Si3BAs5 in C2/m, temperature: 300; ML-r²SCAN; mean lattice thermal conductivity with one isotope of each element at 300 K by the Boltzmann equation in r2SCAN: 21.8 W/(m K)
Pm-3m MgAu(100)/Ibam silicon diselenide (100), fit 2; ML-r²SCAN+rVV10 (remark: this method failed a lab check); work of separation: 0.54 J/m²
amorphous Si85Fe15 oxynitride with 83% N; ML-r²SCAN+rVV10 (remark: a learned potential made the glass); Young's modulus: 214 GPa
V10Ge6C in P-31m; ML-r²SCAN; bulk modulus: 175 GPa